These notes report only estimates from a machine-learned model of what the named methods would give, not calculations or measurements. Some random noise has been added.

System: SiGe, ordered as zinc blende (the real alloy is random) with the Al_Si substitutional defect sitting right next to one S atom in an interstitial position; functional: ML-estimated HSE06; neutral-pair binding energy: 0.6 eV.
ML-estimated HSE06 | the dopant-decorated vacancy PZnV in Si (remark: all defects neutral) | cumulative binding energy | 3.4 eV
This section concerns C at a site normally held by Si and the Se-on-Si substitution in adjacent positions in the SiGe (F-43m) lattice, whose complex binding energy (sum of the two neutral formation energies minus that of the neutral pair) in ML-estimated HSE06 is about 0.73 eV.
If ML-estimated HSE06 is used for Ge (Fd-3m) containing an interstitial N atom attached to a vacancy with three As on neighbouring lattice sites (remark: all defects neutral), the resulting interstitial-to-cluster binding energy is about 1.1 eV.
Property: sequential binding energy (energy with which the preformed neutral cluster holds one further neutral interstitial); system: the complex formed when an extra Nb atom between lattice sites joins a vacancy whose nearest neighbours include one Te in germanium; ML-estimated HSE06 value: about 2.3 eV.
If you need the incremental interstitial binding energy for the complex formed when an interstitial Ni atom joins a dopant-vacancy complex of composition Bi4V in silicon (remark: all defects neutral), ML-estimated HSE06 gives 0.6 eV.
According to ML-estimated HSE06, the neutral binding energy (referenced to the two isolated neutral defects, positive if pairing is favoured) for an extra B atom between lattice sites and Na occupying one Si site in adjacent positions in the SiGe, ordered as zinc blende (the real alloy is random) lattice equals 4.6 eV.
Question: For a single As atom replacing Ge and F occupying one Ge site side by side in SiGe, what is the binding energy (separated minus paired, all defects neutral) in ML-estimated HSE06? Answer: about 0.90 eV.
With the ML-estimated HSE06 functional, the defect binding energy (pair and separate parts all uncharged, positive means bound) for one Ni atom in an interstitial position and vanadium at an interstitial site in adjacent positions in the Si (Fd-3m) lattice works out to 1.39 eV.
In this work, the sequential binding energy (energy with which the preformed neutral cluster holds one further neutral interstitial) for interstitial Ru added to a cluster of three Sb substituted next to a vacancy in germanium at the ML-estimated HSE06 level is 2.5 eV.
The ML-estimated HSE06 interstitial trapping energy for one vanadium atom in an interstitial position attached to a vacant site bordered by four Se in substitutional positions in Si (remark: all defects neutral) is 0.5 eV.
In ML-estimated HSE06, the pair binding energy associated with Ag at an interstitial site and substitutional Co on the Ge site in adjacent positions in the Ge lattice (remark: all defects neutral) is 1.5 eV.
The ML-estimated HSE06 prediction for the neutral-interstitial binding energy of a dopant-vacancy complex of composition Te2V in silicon after capturing an interstitial Cl atom is 3.6 eV.
In this work, the neutral-state binding energy for the Mg_Si substitutional defect next to the Ta_Ge substitutional defect in SiGe (F-43m) at the ML-estimated HSE06 level is 1.93 eV.
Result for a single TeV defect in Ge (Fd-3m) after capturing a single Hf interstitial, ML-estimated HSE06 level, capture energy (drop in energy on adding one neutral interstitial to the neutral cluster): about 2.7 eV.
If you need the binding energy for the Na interstitial with one Al atom in place of a host Ge atom as its nearest neighbour in germanium (remark: all defects neutral), ML-estimated HSE06 gives 1.2 eV.
Question: For a complex of one vacancy and one Bi on adjoining lattice sites in germanium with the Cr interstitial attached, what is the interstitial detachment energy (cost of moving the added interstitial far from the cluster, all species neutral) in ML-estimated HSE06? Answer: 2.5 eV.
